crystal	method	remark	E [GPa]
amorphous Si50Mg26P24 oxide	ML-r2SCAN+rVV10	a learned potential made the glass	67
non-crystalline Ta–Ni–Ti (89 at.% Ta, 9 at.% Ni and 2 at.% Ti)	ML-r²SCAN	a learned potential made the glass; the modulus is about 15% above a fully relaxed glass's	136
amorphous Ti51La25Ta24 oxide	ML-r2SCAN+rVV10	a learned potential made the glass	101
amorphous Si89Se11 oxide	ML-r2SCAN+rVV10	a learned potential made the glass	62
non-crystalline Zn–Ni (68 at.% Zn and 32 at.% Ni)	ML-r²SCAN	a learned potential made the glass; the modulus is about 15% above a fully relaxed glass's	89
non-crystalline Fe–Co–Zr–B (57 at.% Fe, 13 at.% Co, 11 at.% Zr and 19 at.% B)	ML-r²SCAN	a learned potential made the glass; the modulus is about 15% above a fully relaxed glass's	156
titanium tantalum hafnium niobium oxide glass (Ta/(Ti+Ta+Hf+Nb) = 0.19, Hf/(Ti+Ta+Hf+Nb) = 0.1, Nb/(Ti+Ta+Hf+Nb) = 0.08)	ML-r2SCAN+rVV10	a learned potential made the glass	114
zinc indium magnesium oxide glass (In/(Zn+In+Mg) = 0.28, Mg/(Zn+In+Mg) = 0.27)	ML-r2SCAN+rVV10	a learned potential made the glass	104
indium germanium zinc oxide glass (Ge/(In+Ge+Zn) = 0.17, Zn/(In+Ge+Zn) = 0.13)	ML-r2SCAN+rVV10	a learned potential made the glass	101
amorphous Sb19Ge5In3Se73	ML-r2SCAN+rVV10	a learned potential made the glass	18
amorphous Fe82Y18 oxynitride with 44% N	ML-r2SCAN+rVV10	a learned potential made the glass	114
non-crystalline Co–Fe–B (42 at.% Co, 36 at.% Fe and 22 at.% B)	ML-r²SCAN	a learned potential made the glass; the modulus is about 15% above a fully relaxed glass's	184
Sn–Co–As–Se glass (43 at.% Sn, 6 at.% Co, 24 at.% As and 27 at.% Se)	ML-r2SCAN+rVV10	a learned potential made the glass	37
Ge–Te–Se glass (10 at.% Ge, 47 at.% Te and 43 at.% Se)	ML-r2SCAN+rVV10	a learned potential made the glass	17
In–Ge–Se glass (32 at.% In, 40 at.% Ge and 28 at.% Se)	ML-r2SCAN+rVV10	a learned potential made the glass	49
amorphous Hf53Ba23Ir16Al8 oxide	ML-r2SCAN+rVV10	a learned potential made the glass	90
SiScON glass (33.6 at.% Si, 2.5 at.% Sc, 49.8 at.% O and 14.1 at.% N)	ML-r2SCAN+rVV10	a learned potential made the glass	101
Ti–Si–N glass (38 at.% Ti, 11 at.% Si and 51 at.% N, 2.648 g/cm3)	ML-r2SCAN+rVV10	a learned potential made the glass	217
Sb–Te–Se glass (34 at.% Sb, 24 at.% Te and 42 at.% Se)	ML-r2SCAN+rVV10	a learned potential made the glass	20
BSiLaON glass (23.2 at.% B, 11.6 at.% Si, 6.6 at.% La, 39.8 at.% O and 18.7 at.% N)	ML-r2SCAN+rVV10	a learned potential made the glass	75
amorphous Ga44Si24Ir17Ti15 oxide	ML-r2SCAN+rVV10	a learned potential made the glass	85
niobium aluminum titanium oxide glass (Al/(Nb+Al+Ti) = 0.25, Ti/(Nb+Al+Ti) = 0.07)	ML-r2SCAN+rVV10	a learned potential made the glass	81
amorphous Hf64Ta32Ba4 oxide	ML-r2SCAN+rVV10	a learned potential made the glass	125
amorphous Se24Ge11Ga65	ML-r2SCAN+rVV10	a learned potential made the glass	67